Surrogate-model predictions

HfO2 (Pca21), Cu occupying one Hf site and one Si atom in place of a host O atom on neighbouring sites | estimated HSE06 | pair binding energy (Cu_Hf(-3) + Si_O(+6) → Cu_Hf–Si_O(+3)): 5.12 eV